Predictions of a model fitted to DFT for materials that may not exist (not first-principles results)

[ML-r²SCAN] orthorhombic CaRu₂SiC in Cmcm, No. 63: interband imaginary permittivity ε″ at 3 eV = 13.3
[ML-r2SCAN+SOC] monoclinic C₄H₁₂Cl₄Se₂Po in P2₁/c, No. 14: r²SCAN energy gap with spin-orbit interaction = 2.14 eV
[ML-r2SCAN+rVV10] monoclinic P₂Te₃ in P2₁/c, No. 14: c-axis electron effective mass = 0.48 m_e
[ML-r²SCAN] orthorhombic LuSeI in Pmmn, No. 59: electronic band gap at the r2SCAN level without SOC = 2.51 eV